Machine-learning estimates, not calculations

| crystal | symmetry | case | theory | remark | result |
|---|---|---|---|---|---|
| zinc-blende GaAs | - | N occupying one As site immediately neighbouring the Cu_i defect | estimated HSE06 | shallow levels aren't counted | ε(+1/-1) − E_V 1.14 eV |
| 4H-SiC | P63mc | Cu interstitial directly beside one Be atom in place of a host C atom | ML-HSE06 | shallow levels aren't counted | thermodynamic charge transition level (+1/0) from the valence band 0.5 eV |
| bixbyite In2O3 | - | Sc on In's site next to interstitial Ni | ML-HSE06 | shallow levels aren't counted | +2/+1 charge-state transition energy above the VBM 2.11 eV |
| cubic BN | - | nearest-neighbor pair of interstitial H and a F atom occupying a N site | ML-estimated HSE06 | shallow levels aren't counted | 0/-1 ionization level above the VBM 5.02 eV |